Machine-learning estimates, not calculations

* Fe3Al(100) [Fm-3m]/TiRu(100) [Pm-3m] interface: ML-estimated r²SCAN+rVV10 work of separation 4.34 J m⁻²
* LiTa3O8(110) [C2/c]/PbF2(110) [Fm-3m] interface: ML-estimated r²SCAN+rVV10 work of separation 0.22 J m⁻²
* Immm Nb3B4(001) on P21/c HfO2(11-1): ML-estimated r²SCAN+rVV10 (remark: this method failed a lab check: work of separation) work of separation 2.26 J m⁻²
* R-3m MgCN2(01-12) on R-3 Y6WO12(01-12): ML-estimated r²SCAN+rVV10 work of separation 1.05 J m⁻²
* NdSb(100) [Fm-3m]/PrMg2(111) [Fd-3m] interface: ML-estimated r²SCAN+rVV10 work of separation 1.47 J m⁻²
* I4/mmm Mn2Au(001) on R-3c IrF3(10-14): ML-estimated r²SCAN+rVV10 (remark: this method failed a lab check: work of separation) work of separation 3.77 J m⁻²
* Fm-3m Pb(100) on R-3m BaGeF6(01-12): ML-estimated r²SCAN+rVV10 (remark: this method failed a lab check: work of separation) work of separation 0.36 J m⁻²
* Pd3Sn(111) [Pm-3m]/Pd2B(101) [Pnnm] interface: ML-estimated r²SCAN+rVV10 work of separation 3.1 J m⁻²
* P4/nmm LaSF(001) on Cmce LaOS(111): ML-estimated r²SCAN+rVV10 work of separation 0.56 J m⁻²
* PtSi(100) [Pnma]/CaCN2(11-20) [R-3m] interface: ML-estimated r²SCAN+rVV10 (remark: this method failed a lab check: work of separation) work of separation 1.39 J m⁻²
* TiSb2(101) [I4/mcm]/TiAl(110) [P4/mmm] interface: ML-estimated r²SCAN+rVV10 work of separation 2.28 J m⁻²
* Bi(0001) on Nb2C(0001) (anti-CdI2 structure): ML-estimated r²SCAN+rVV10 (remark: this method has passed no lab check, and failed one on pairs that react) work of separation 2.14 J m⁻²
* V(110)/ZnWO4(010) (wolframite type) interface: ML-estimated r²SCAN+rVV10 (remark: this method failed a lab check: a work of adhesion's change between two substrates) work of separation 2.7 J m⁻²
* Fm-3m NiSi2(110) on Pn-3m SiC2N4(110): ML-estimated r²SCAN+rVV10 (remark: this method failed a lab check: work of separation) work of separation 0.55 J m⁻²
* I4/m Ti4O5(100) on C2/m Zn2V2O7(111): ML-estimated r²SCAN+rVV10 (remark: this method failed a lab check: work of separation) work of separation 2.45 J m⁻²
* LuPd(110) [Pm-3m]/BiVO4(110) [C2/c] interface: ML-estimated r²SCAN+rVV10 (remark: this method failed a lab check: work of separation) work of separation 2.61 J m⁻²
* Pm-3m TmAu(111) on Fm-3m LaSe(100): ML-estimated r²SCAN+rVV10 work of separation 1.47 J m⁻²
* Fm-3m KH(100) on R-3m LaCuO2(01-12): ML-estimated r²SCAN+rVV10 work of separation 0.6 J m⁻²
* TiRe(100) [Pm-3m]/TiO2(100) [P42/mnm] interface: ML-estimated r²SCAN+rVV10 (remark: this method failed a lab check: work of separation) work of separation 2.5 J m⁻²
* Pnma Sb2S3(100) on P-43m Cu3VSe4(110): ML-estimated r²SCAN+rVV10 work of separation 0.54 J m⁻²
* NbN(10-11) [P-6m2]/NbAu2(10-10) [P6/mmm] interface: ML-estimated r²SCAN+rVV10 work of separation 4.46 J m⁻²
* LuIr2(110) [Fd-3m]/BaAg5(11-21) [P6/mmm] interface: ML-estimated r²SCAN+rVV10 work of separation 2.73 J m⁻²
* Mo2N(001) [I41/amd]/RbLaS2(0001) [R-3m] interface: ML-estimated r²SCAN+rVV10 (remark: this method failed a lab check: work of separation) work of separation 0.27 J m⁻²
* ScAl3(100) [Pm-3m]/LaPt2(100) [Fd-3m] interface: ML-estimated r²SCAN+rVV10 work of separation 3.46 J m⁻²